ML-DFT (r2SCAN) predicts that BaZrTaInGa2 [I-42d, no. 122] (remark: without LO-TO splitting) has a highest phonon wavenumber at q = 0 (without LO–TO splitting) of 235 cm-1.
ML-hybrid DFT (HSE06) predicts that BiInCl6 [C2, no. 5] has an estimated bandgap of 4.5 eV.
ML-r2SCAN+rVV10 gives AcLaCdTe4 [P-1] an estimated bandgap of 1.4 eV.
ML-DFT (r2SCAN) predicts that a (0 1 0)-oriented Lu5Sc5Ir8Si20 surface [Amm2, no. 38] has a NH3 adsorption energy (r2SCAN) of -1.4 eV.
ML-DFT (r2SCAN) gives MnCr2GeS6 [R3, no. 146] an orientation-averaged linear expansion coefficient α(300 K) of 10 ×10⁻⁶ K⁻¹.
ML-r2SCAN on a learned potential's paths gives vacancy-mediated Ga self-diffusion in InGaN2 [Pna21, no. 33] (ion charge: 3, path: the easiest) a migration energy of 2.5 eV.
an ML model of a dielectric-dependent hybrid + spin-orbit coupling predicts that CaSnO3/NaNbO3 on CaTiO3(001) (remark: this method failed a lab check) has a barrier height for electrons going from CaSnO3 to NaNbO3 of -1.3 eV.
an ML model of a dielectric-dependent hybrid + spin-orbit coupling gives the La0.5Y0.5Al0.5In0.5O3–AgTaO3 heterointerface on a (001) NdGaO3 substrate (remark: this method failed a lab check) a barrier height for electrons going from La0.5Y0.5Al0.5In0.5O3 to AgTaO3 of -2.4 eV.
ML-r2SCAN+rVV10 with HSE06 band edges predicts that the cubic HfN(100)/rhombohedral SrNiF6(11-20) interface (remark: this method failed a lab check) has a barrier height Φ_Bn of 0.5 eV.
ML-DFT (r2SCAN) predicts that AlSiS3 [P-1, no. 2] has a hole mass of 1.5 m₀.
ML-r2SCAN, quasi-harmonic to first order predicts that YB2 [P6/mmm, no. 191] has a mean linear thermal expansion coefficient at room temperature from r2SCAN of 7 ×10⁻⁶ K⁻¹.
ML-DFT (r2SCAN) gives Re in the Mo matrix (T = 800 K) a Gibbs free energy of grain boundary segregation of -0.3 eV.
ML-DFT (r2SCAN) gives Y3Al3Ga4Ag6 [P-6] an E_form of -0.4 eV per atom.
ML-r2SCAN+rVV10 predicts that cubic V3Sn(111) on a B32 LiGa(111) substrate (remark: this method failed a lab check) has an ideal work of separation of 2.7 J/m^2.
ML-DFT (r2SCAN) predicts that a (11-20)-oriented Ta3PtC surface [R-3c, no. 167] has an E_vac − E_F of 3.7 eV.
ML-DFT-PBEsol predicts that Bi2TeSe5 [Immm, no. 71] has an estimated bandgap of 0.0 eV.
ML-r2SCAN+rVV10 gives Ga2Al2Sb3As [C2, no. 5] a shear modulus of 36 GPa.
ML-r2SCAN+rVV10 with HSE06 band edges predicts that monoclinic AlGa3N4(010) [wurtzite (11-20)] deposited on orthorhombic Te2SO7(110) has a barrier height for holes going from AlGa3N4 to Te2SO7 of 1.1 eV.
ML-r2SCAN+rVV10 predicts that a (0 0 1)-oriented Gd2LaO3BrF2 surface [P4/nmm, no. 129] has a VBM depth below vacuum of 7.5 eV.
ML-RPBE gives a (10-10)-oriented Zr2WB6 surface [P6/mmm, no. 191] an adsorption energy of atomic oxygen at the GGA-RPBE level of -1.7 eV.
ML-r2SCAN+rVV10 predicts that amorphous Hf91La9 oxynitride with 32% N (remark: a learned potential made the glass) has a formation energy E_f of -3.1 eV per atom.
ML-hybrid DFT (HSE06) predicts that a (2 1 0)-oriented Li2Se surface [Pnma, no. 62] (from the bulk band edges) has a VBM depth below vacuum of 5.6 eV.
ML-hybrid DFT (HSE06) predicts that Hf3ZrMn4N8 [I41/amd, no. 141] has an estimated bandgap of 0.0 eV.
ML-r2SCAN+rVV10 gives (In2O3)0.942(ZrO2)0.058 glass (remark: a learned potential made the glass) a formation energy E_f of -1.8 eV per atom.
ML-DFT (r2SCAN) gives NiZrNb2O8 [C2/c, no. 15] a shear modulus of 70 GPa.
ML-DFT (r2SCAN) predicts that (SnO2)0.39(GeO2)0.33(ZnO)0.28 glass (remark: a learned potential made the glass) has a low-frequency dielectric constant of 12.
ML-DFT (r2SCAN) gives ZrV2Sn [Cmcm, no. 63] a plasma frequency ω_p of 2.2 eV.
ML-r2SCAN with HSE06 band edges predicts that NbZn3/H-terminated diamond(001) (remark: this method failed a lab check) has a barrier height Φ_Bn of 4.9 eV.
ML-r2SCAN with HSE06 band edges gives PdTe2/InAs(110) (remark: this method failed a lab check) a barrier height Φ_Bn of -0.3 eV.
ML-r2SCAN with hybrid band edges predicts that a Ge channel with an a-Hf0.6Ga0.4O1.8 dielectric (remark: a learned potential made the glass; this method failed a lab check) has a CBO (Hf0.6Ga0.4O1.8 relative to Ge) of 2.1 eV.
ML-r2SCAN+rVV10 with HSE06 band edges predicts that the Rh(111)/Hf-terminated SrHfO3(010) interface has a barrier height Φ_Bn of 2.9 eV.
ML-r2SCAN+rVV10 with HSE06 band edges gives 1L-HfS2 supported on Nb(110) (remark: this method failed a lab check) a barrier height Φ_Bn of 0.4 eV.